ML estimates for materials that may not exist (not calculations)

formula, space group, system, method, ionization energy [eV]
K2Se3, Pnma, "(201) surface, from the bulk band edges", ML-r²SCAN+rVV10, 4.20
La2WO5(O2), "P3, trigonal", "(10-10) slab, from the bulk band edges", ML-HSE06, 6.84